Formula, Symmetry, Functional, Shear elastic modulus [GPa]
Dy₄Se₃, R3̄m, ML-r2SCAN+rVV10, 37.2
K₃Nd(PO₄)₂, P2₁/m, ML-r2SCAN meta-GGA, 29.7